# Learned estimates of DFT results

Crystal & Space group & Case & Method & Result \\
\hline
Ag(O₂)Sc & No. 4 & - & ML-r²SCAN+rVV10 & electron effective mass 0.75 electron masses \\
SrAl₄O₆ & No. 163 & - & ML-r²SCAN & estimated band gap 2.52 eV \\
MgF₂ & No. 227 & (331) facet, from the bulk band edges & ML-r²SCAN+rVV10 & ionization energy 9.99 eV \\
C17H17Sb3 & P-1 & - & ML-HSE06 & estimated band gap 2.88 eV \\